Estimated by a model fitted to DFT

Compound & Theory & Remark & Work of separation [J/m2] \\
\hline
cubic Au(100) on top of rhombohedral ZnTiO₃(101̄4) & surrogate r²SCAN+rVV10 & this method failed a lab check: work of separation & 0.72 \\
cubic NdHg(111) on top of cubic CoSi(111) & surrogate r²SCAN+rVV10 & - & 3 \\
Pmmn RuB2(100) on P63mc GaN(0001)A & surrogate r²SCAN+rVV10 & this method failed a lab check: work of separation & 2.97 \\
cubic Mo₃Ga(111) on top of trigonal MgCl₂(0001) & surrogate r²SCAN+rVV10 & this method failed a lab check: work of separation & 0.6 \\